Estimates, from a fitted model

For each compound: ML-estimated fundamental band gap [eV]; ML-estimated volume per atom [Å^3]; ML-estimated Debye temperature θ_D [K]
ZnLi0.6Ag1.4SnO4: 2.52 13.07 310
Al0.9Ga0.1Cl3: 6.53 24.2 210
RbPr2C2N4F3: 4.20 15.21 300
CsV3CrSO13: 1.73 14.50 370
CsDy0.4Gd0.6SnS4: 2.62 29.3 190
HgHBr: 3.69 23.3 110
RbErZnSe3: 2.54 28.0 190
NaRhS2: 1.21 17.69 350
Rb0.7K0.3LiSnS3: 2.77 26.1 220
TlTe2Br5: 2.00 33.6 120
Mg5.7Mn0.3GeO8: 4.52 9.91 770
Ti0.3Ge0.7O2: 3.46 10.44 690
LiZn2BBr2Te0.12O2.88: 5.61 19.62 230
Li2GaB5O10: 6.06 9.41 600
NdZnP0.75As0.25O (P4/nmm): 1.94 17.77 350
SrAgBiSe3: 0.90 26.8 190